Sr3Y4O9 (space group I-4), (121) surface
functional: ML-r2SCAN
surface formation energy: 1.14 J m⁻²

CuS2–O-terminated diamond(111) interface
functional: ML-r2SCAN
interfacial energy: -2.04 J m⁻²

Tc3TiBr6 (space group P-1), (-111) surface, from the bulk band edges
functional: ML-r2SCAN+U+rVV10
ionization potential (IP): 5.43 eV

monoclinic YLu5N6 (space group C2/m, No. 12), neutral missing N atom, N-rich
functional: ML-r2SCAN
energy of formation: 3.29 eV

hexagonal Sm(0001) contact on monoclinic TiS3(001)
functional: ML-r2SCAN+rVV10 with HSE06 band edges
remark: this method failed a lab check; 4f levels left out
n-type SBH: 0.01 eV

Fe-doped Pt at 500 K
functional: ML-r2SCAN
free energy change per solute atom on segregation from the bulk to grain boundaries: 0.07 eV

trigonal LiPuZnTe2PtO7 (space group P312, No. 149), missing O atom
functional: ML-r2SCAN+rVV10 with HSE06 band edges
remark: further charges may be stable
(+1/0) level relative to the valence band maximum: 0.95 eV

InxAl1−xN (x = 0.125)/InxAl1−xN (x = 0.0625) heterojunction on a (10−10) GaN substrate
functional: ML-HSE06 with spin–orbit coupling
remark: this method failed a lab check
band offset VBM(In0.125Al0.875N) − VBM(In0.0625Al0.9375N): 0.08 eV

trigonal YCoSO6 (space group P-31c, No. 163), (10-10) surface, from the bulk band edges
functional: ML-r2SCAN+U
ionization potential (IP): 7.22 eV

non-crystalline Zn0.48Al0.36Sn0.11Ga0.05Ox
functional: ML-r2SCAN+rVV10
remark: a learned potential made the glass
mass density (ρ): 4.79 g/cc

rhombohedral YSiTe3 (space group R-3, No. 148)
functional: ML-r2SCAN+rVV10
G-modulus: 14.3 GPa

hexagonal InGaO3(10-12)/orthorhombic CsS(011) heterojunction
functional: ML-r2SCAN+rVV10 with HSE06 band edges
band offset VBM(InGaO3) − VBM(CsS): -3.13 eV

orthorhombic BaSm2S4 (space group Pnma, No. 62)
functional: ML-r2SCANh
static εr: 15.0

non-crystalline Se0.47Ge0.26As0.2Sn0.07
functional: ML-r2SCAN
remark: a learned potential made the glass
static dielectric constant: 16.6

non-crystalline Si0.61Hf0.21Zr0.13Al0.05Ox
functional: ML-r2SCAN
remark: a learned potential made the glass
static dielectric constant: 7.34

triclinic PdAg2Au2 (space group P-1, No. 2)
functional: ML-r2SCAN, quasi-harmonic to first order
αV/3 at room temperature (r2SCAN): 16.9 ×10⁻⁶ K⁻¹